Mn3Fe9CuO26 (P2) by ML-r²SCANh => static dielectric constant κ 22
Ti4Co3CuGe4 (Cc, no. 9) by ML-r2SCAN meta-GGA => static dielectric constant κ 32
FeAs2O6 (C2/m, no. 12) by ML-r²SCAN+U and HSE06 => static dielectric constant κ 11
MnFeF6 (P1, no. 1) by ML-r²SCAN+U and HSE06 => static dielectric constant κ 7
YGaO3 (P63cm, no. 185) by ML-r²SCAN+rVV10 => static dielectric constant κ 13
Ba4Cu3O7 (I-43m, no. 217) by ML-r²SCAN+U+rVV10, with HSE06's ε∞ => static dielectric constant κ 14
CaCd2Sb2 (P-3m1) by ML-r²SCAN and r²SCAN+rVV10 => static dielectric constant κ 22
CoAl2F9 (C2/m, no. 12) by ML-r²SCAN+U and HSE06 => static dielectric constant κ 5.9
LiAlTeSe (Pna21, no. 33) by ML-r²SCAN and r²SCAN+rVV10 => static dielectric constant κ 7
MgScTaO5 (P-1, no. 2) by ML-r²SCAN+U and HSE06 => static dielectric constant κ 21
MgCo5(P2O7)4 (P-1) by ML-r2SCAN meta-GGA => static dielectric constant κ 10
KSrMoF6 (P-31c, no. 163) by ML-r²SCAN+U, with HSE06's ε∞ => static dielectric constant κ 5.3